Rough figures, taken from calculations and perturbed at random

When diffusion of the S(O)-V(O) complex in hexagonal ZnO (No. 186) (wurtzite, neutral) is calculated with approximate r²SCAN (remark: In r2SCAN, at the highest saddle, a mostly filled level lies 0.18 eV above the host's conduction edge, so with that method's gap the defect may not hold this charge there), the energy barrier for migration within the (0 0 1) plane is 2.07 eV.
We ran approximate r²SCAN on diffusion of the Re(Pt)-V(Pt) complex in cubic Pt (No. 225) (fcc) and found that its E_m (3D) is 3.01 eV.
When Coᵢ migration in cubic In₂O₃ (No. 206) (bixbyite, +3 charge state) is calculated with approximate r²SCAN (remark: At the highest saddle the closed shell isn't the lowest electronic state; If the spin changes on the way, to 2 unpaired electrons, the barrier in r2SCAN in the smaller cell could be as low as 1.27 eV; If the spin changes on the way, to 4 unpaired electrons, the barrier in r2SCAN could be as low as 1.04 eV; If the spin changes on the way, to 4 unpaired electrons, the barrier in HSE06 could be as low as 0.83 eV), the E_m (3D) is 2.08 eV.
We ran approximate r²SCAN on Crᵢ migration in hexagonal WS₂ (No. 194) (bulk 2H, +1 charge state, unpaired electrons: 5) and found that its energy barrier for migration within the (0 0 1) plane is 0.39 eV.
When Taᵢ migration in monoclinic Al₂O₃ (No. 12) (θ-phase, +5 charge state) is calculated with approximate r²SCAN (remark: r2SCAN's barrier changed by +0.77 eV from the smaller supercell to the larger, so it may not be converged in the cell's size; In r2SCAN a form with the displaced host atom further from the guest, or the host further rearranged, lies up to 0.3 eV below the lowest compact form; The r2SCAN search in 240 sites also met a path whose top is at only about 2.1 eV), the ΔE_m ([0 1 0] direction) is 2.2 eV.
We ran approximate r²SCAN on Hf migration by the interstitial mechanism in GaP (F-43m) (zinc-blende, charge +4) and found that its E_m (3D) is 2.92 eV.
When Laᵢ migration in cubic C (No. 227) (diamond-cubic, +3 charge state) is calculated with approximate HSE06 (remark: In r2SCAN, with 2 unpaired electrons, a form that isn't compact lies up to 1.6 eV below the one that the barrier counts from), the E_m (3D) is 2.85 eV.
We ran approximate HSE06 on Mn migration by the interstitial mechanism in BAs (F-43m) (zinc-blende, charge +1, unpaired electrons: 4) and found that its E_m (3D) is 1.65 eV.
When diffusion of the Cl(Te)-V(Te) complex in cubic ZnTe (No. 216) (zinc-blende, +3 charge state) is calculated with approximate HSE06 (remark: The guest and the vacancy have formal charges of one sign, so they may repel, and be kept together only by the definition; The lowest form's or the saddle's largest moves, in the smaller cell and then in HSE06, add up to over 0.8 Å, so HSE06's value is less sure), the E_m (3D) is 1.34 eV.
When diffusion of the C(N)-V(N) complex in hexagonal BN (No. 194) (hexagonal, neutral) is calculated with approximate r²SCAN, the E_m (3D) is 5.56 eV.
When Tiᵢ migration in cubic MgO (No. 225) (rock-salt, +2 charge state, unpaired electrons: 2) is calculated with approximate r²SCAN (remark: In r2SCAN a form with the displaced host atom further from the guest, or the host further rearranged, lies up to 0.2 eV below the lowest compact form), the E_m (3D) is 0.19 eV.
We ran approximate HSE06 on diffusion of the Sn(Si)-V(Si) complex in cubic SiC (No. 216) (3C, -1 charge state, unpaired electrons: 1) (remark: The final single points moved r2SCAN's barrier by -0.13 eV, so it depends on the k-points, or on which electronic state a run finds; At the lowest form or the saddle a carrier is only weakly bound, and spreads over much of the supercell) and found that its E_m (3D) is 4.42 eV.